ML estimates for materials that may not exist (not simulated directly).

[ML-r2SCAN+rVV10] amorphous Nb₁₄.₈Ta₁₀.₈Si₃.₅O₇₀.₉ (remark: a learned potential made the glass): mass per unit volume = 5.09 g/cm^3
[ML-r2SCAN] amorphous MoPdP (atomic ratio Mo:Pd:P = 51:38:11) (remark: a learned potential made the glass): mass per unit volume = 10.09 g/cm^3
[ML-r2SCAN+rVV10] amorphous Al44Si43Hf13 oxynitride with 23% N (remark: a learned potential made the glass): mass per unit volume = 3.88 g/cm^3
[ML-r2SCAN+rVV10] amorphous Hf–Zr–O–N (31.3 at.% Hf, 4.7 at.% Zr, 48 at.% O and 16 at.% N) (remark: a learned potential made the glass): mass per unit volume = 9.31 g/cm^3
[ML-r2SCAN+rVV10] amorphous P91Y9 oxide (remark: a learned potential made the glass): mass per unit volume = 2.71 g/cm^3
[ML-r2SCAN] amorphous MoW (atomic ratio Mo:W = 83:17) (remark: a learned potential made the glass): mass per unit volume = 11.45 g/cm^3
[ML-r2SCAN+rVV10] amorphous LaSi (atomic ratio La:Si = 74:26) (remark: a learned potential made the glass): mass per unit volume = 5.81 g/cm^3
[ML-r2SCAN+rVV10] amorphous Ti67Y29Ta4 oxide (remark: a learned potential made the glass): mass per unit volume = 4.59 g/cm^3
[ML-r2SCAN+rVV10] amorphous Ta₁₉.₅₃Zr₇.₂₄Mg₃.₇₈Lu₀.₉₄O₆₈.₅ (remark: a learned potential made the glass): mass per unit volume = 7.05 g/cm^3
[ML-r2SCAN+rVV10] amorphous Sb46Se39S15 (remark: a learned potential made the glass): mass per unit volume = 5.06 g/cm^3
[ML-r2SCAN+rVV10] amorphous SbTeSeS (atomic ratio Sb:Te:Se:S = 21:13:35:31) (remark: a learned potential made the glass): mass per unit volume = 4.46 g/cm^3
[ML-r2SCAN+rVV10] amorphous Bi–B–Y–Si–O–N (17.7 at.% Bi, 14.3 at.% B, 6.5 at.% Y, 4.8 at.% Si, 35.8 at.% O and 21 at.% N) (remark: a learned potential made the glass): mass per unit volume = 5.92 g/cm^3
[ML-r2SCAN+rVV10] amorphous Pb₂₆.₆Mg₁₇.₆Ta₃.₃O₅₂.₅ (remark: a learned potential made the glass): mass per unit volume = 7.13 g/cm^3
[ML-r2SCAN+rVV10] amorphous Bi₂₁.₄Si₁₀.₃W₃.₉O₆₄.₄ (remark: a learned potential made the glass): mass per unit volume = 6.88 g/cm^3
[ML-r2SCAN] amorphous Ta45Mg17Zr21Al17 (remark: a learned potential made the glass): mass per unit volume = 9.31 g/cm^3
[ML-r2SCAN+rVV10] amorphous Hf–Ta–O–N (36.6 at.% Hf, 2.8 at.% Ta, 21.8 at.% O and 38.8 at.% N) (remark: a learned potential made the glass): mass per unit volume = 10.21 g/cm^3
[ML-r2SCAN+rVV10] amorphous BiGeSbS (atomic ratio Bi:Ge:Sb:S = 21:48:15:16) (remark: a learned potential made the glass): mass per unit volume = 5.68 g/cm^3
[ML-r2SCAN+rVV10] amorphous Al44Zn38Sb18 oxide (remark: a learned potential made the glass): mass per unit volume = 4.71 g/cm^3
[ML-r2SCAN+rVV10] amorphous Hf₁₉.₈Al₁₆.₂O₆₄ (remark: a learned potential made the glass): mass per unit volume = 7.20 g/cm^3
[ML-r2SCAN+rVV10] amorphous Si31Ga20W49 (remark: a learned potential made the glass): mass per unit volume = 12.28 g/cm^3
[ML-r2SCAN+rVV10] amorphous Ta₁₇.₈Hf₇.₈La₅.₆O₆₈.₇ (remark: a learned potential made the glass): mass per unit volume = 7.92 g/cm^3
[ML-r2SCAN+rVV10] amorphous Mg₃₅.₆Sr₈.₃La₄.₉O₅₁.₂ (remark: a learned potential made the glass): mass per unit volume = 3.78 g/cm^3
[ML-r2SCAN+rVV10] amorphous Si–Y–B–O–N (28.4 at.% Si, 5.5 at.% Y, 2.9 at.% B, 50.5 at.% O and 12.6 at.% N) (remark: a learned potential made the glass): mass per unit volume = 2.88 g/cm^3
[ML-r2SCAN] amorphous CoTi (atomic ratio Co:Ti = 87:13) (remark: a learned potential made the glass): mass per unit volume = 8.29 g/cm^3
[ML-r2SCAN+rVV10] amorphous Hf–Zr–Si–O–N (20.7 at.% Hf, 9.8 at.% Zr, 7.1 at.% Si, 36.8 at.% O and 25.6 at.% N) (remark: a learned potential made the glass): mass per unit volume = 7.60 g/cm^3
[ML-r2SCAN+rVV10] amorphous AsTe (atomic ratio As:Te = 31:69) (remark: a learned potential made the glass): mass per unit volume = 5.49 g/cm^3
[ML-r2SCAN+rVV10] amorphous Al–P–Si–La–O–N (15.8 at.% Al, 10.1 at.% P, 8.3 at.% Si, 1.8 at.% La, 55.7 at.% O and 8.3 at.% N) (remark: a learned potential made the glass): mass per unit volume = 2.96 g/cm^3
[ML-r2SCAN+rVV10] amorphous SnGeAs (atomic ratio Sn:Ge:As = 7:26:67) (remark: a learned potential made the glass): mass per unit volume = 5.14 g/cm^3
[ML-r2SCAN+rVV10] amorphous As68Si24Ga8 oxide (remark: a learned potential made the glass): mass per unit volume = 3.64 g/cm^3
[ML-r2SCAN] amorphous WTa (atomic ratio W:Ta = 51:49) (remark: a learned potential made the glass): mass per unit volume = 15.60 g/cm^3
[ML-r2SCAN+rVV10] amorphous Al43Sb32P25 oxide (remark: a learned potential made the glass): mass per unit volume = 3.83 g/cm^3
[ML-r2SCAN+rVV10] amorphous Hf–B–O–N (23.4 at.% Hf, 13.8 at.% B, 53.4 at.% O and 9.4 at.% N) (remark: a learned potential made the glass): mass per unit volume = 7.42 g/cm^3